Machine-learning estimates, not calculations

4H-SiC, P on C's site next to a vacancy of C; surrogate HSE06 (remark: shallow levels aren't counted); thermodynamic +3/+1 level above the valence band: 1.09 eV
Hf0.5Zr0.5O2 in hafnia's polar orthorhombic form, with Hf and Zr in alternate (001) planes, one Cd atom in place of a host Zr atom and Ti at a site normally held by Hf on neighbouring sites; estimated HSE06 (remark: shallow levels aren't counted); transition level for +2/+1 relative to the VBM: 0.36 eV
monoclinic HfO2, substitutional Lu on the Hf site directly beside N at a site normally held by O; ML-HSE06 (remark: shallow levels aren't counted); E(+3/+2) − E_VBM: 1.52 eV
GaN, vanadium in an interstitial position next to substitutional Ti on the Ga site; estimated HSE06 hybrid DFT (remark: shallow levels aren't counted); transition level above valence band (+1/0): 2.72 eV
sinoite (Si2N2O), Al occupying one Si site and substitutional Ca on the Si site side by side; ML-HSE06 (remark: shallow levels aren't counted); transition level above valence band (0/-1): 1.42 eV
rhombohedral LaAlO3, one O atom in place of a host La atom with the Ag_La substitutional defect as its nearest neighbour; estimated HSE06 (remark: shallow levels aren't counted); (-3/-4) level measured from the valence band maximum: 3.73 eV
corundum (Al2O3), Ge_Al-Cu_i complex; surrogate HSE06 (remark: shallow levels aren't counted); ε(+4/+3) − E_V: 0.25 eV